{"formula": "La1 O4 Ta1(101) surface", "sg": "I4_1/a", "case": "from the bulk band edges", "xc": "ML-r2SCAN meta-GGA", "ionisation energy [eV]": 5.7}
{"formula": "Au2 Gd1 Si2(103) surface", "sg": "I4/mmm", "xc": "ML-r2SCAN meta-GGA", "electron work function [eV]": 4.3}